Surrogate-model predictions

α-Al2O3, nearest-neighbor pair of an O interstitial and Sb replacing an Al atom
functional: ML-estimated HSE06
complex binding energy for total charge -4: -0.36 eV